This document contains no calculations or measurements, only machine-learned estimates of what each named method would give. Some random noise has been added.

For a Bi-for-As substitution adjacent to Mo in an interstitial position (Bi<sub>As</sub>–Mo<sub>i</sub>) in zinc-blende boron arsenide, the binding energy (positive if they attract) (between neutral defects) expected from ML-DFT-HSE06 is 0.3 eV.
For Te on S's site next to interstitial S in zinc-blende ZnS (F-43m), the binding energy of the complex for neutral pair from neutral constituents (positive = bound) at the ML-DFT-HSE06 level of theory is 0.3 eV.
For Sn on In's site next to interstitial vanadium in zinc-blende InP (F-43m), the ML-DFT-HSE06 pair binding energy (neutral pair from neutral constituents, energy cost of separating the pair) is 0.4 eV.
The table lists the ML-DFT-HSE06 complex binding energy for neutral defects (energy cost of separating the pair) for interstitial Au next to interstitial B in rutile GeO2 (P42/mnm) as 1.0 eV.
The ML-DFT-HSE06 data give the binding energy of the complex (energy cost of separating the pair) for neutral defects for the vacancy-hafnium pair (V_In–Hf_In) in cubic In2O3 as about 2.08 eV.
Applied to As on N's site next to interstitial W in wurtzite AlN (P63mc), ML-DFT-HSE06 gives the binding energy (positive if they attract) (between neutral defects) as 1.58 eV.
Evaluating the binding energy of the complex (neutral pair from neutral constituents, positive means attraction) for interstitial Ta adjacent to Te replacing F in fluorite CaF₂ with ML-DFT-HSE06 gives 5.4 eV.
For a complex of Sn at a site normally held by Mo and substitutional Ge on the Mo site at nearest-neighbour separation in ML MoS2 (remark: all defects neutral), we find the ML-DFT-HSE06 pairwise binding energy to be about 1.38 eV.
According to ML-DFT-HSE06, the binding energy of the complex (neutral defects, energy released on pairing) for interstitial Ti next to interstitial Zn in MgO (Fm-3m) equals 4.2 eV.
The ML-DFT-HSE06 prediction for the pair binding energy (energy of the isolated neutral defects minus that of the neutral pair) of an extra Ag atom on the monolayer paired with a single Zr adatom at nearest-neighbour distance in ML WS2 is 2.43 eV.
For the pair binding energy for neutral pair from neutral constituents (energy cost of separating the pair) of the V_{Zr}-Au_{Si} associate in zircon (ZrSiO4), ML-DFT-HSE06 yields about 2.7 eV.
